Learned estimates of DFT results (not simulated directly).

| crystal | space group | functional | frequency of the highest longitudinal optical (LO) mode at the Γ point [cm⁻¹] |
|---|---|---|---|
| monoclinic SrCa5Se6 | C2/m, No. 12 | ML-r2SCAN+rVV10 | 264 |
| triclinic NaLi2SbCl8 | P-1, No. 2 | ML-r2SCAN+rVV10 | 413 |
| trigonal Lu4Bi12O23 | P3m1, No. 156 | ML-DFT-r2SCAN | 672 |
| monoclinic Zn2CoTeO6 | C2/c, No. 15 | ML-r2SCAN+U | 730 |
| hexagonal Ba3Sr6Cu3P10 | P63, No. 173 | ML-r2SCAN+rVV10 | 385 |
| monoclinic CsRh3S5 | C2/m, No. 12 | ML-DFT-r2SCAN | 392 |
| tetragonal SrBaTe2 | P4/mmm, No. 123 | ML-r2SCAN+rVV10 | 152 |
| rhombohedral MgSnO3 | R3, No. 146 | ML-r2SCAN+U | 698 |
| tetragonal MgCl2 | P42/nmc, No. 137 | ML-r2SCAN+rVV10 | 412 |
| orthorhombic Al2CTe | Pna21, No. 33 | ML-DFT-r2SCAN | 771 |
| rhombohedral Sr4CaTe5 | R-3m, No. 166 | ML-r2SCAN+rVV10 | 198 |
| monoclinic CaTe2O5 | P21/c, No. 14 | ML-DFT-r2SCAN | 810 |
| AlBN2 | P-1 | ML-DFT-r2SCAN | 1529 |
| cubic CdSe | F-43m, No. 216 | ML-DFT-r2SCAN | 198 |
| monoclinic Cs2DyP2S6 | P21/c, No. 14 | ML-r2SCAN+rVV10 | 621 |
| monoclinic GaCl3 | P21/c, No. 14 | ML-r2SCAN+rVV10 | 425 |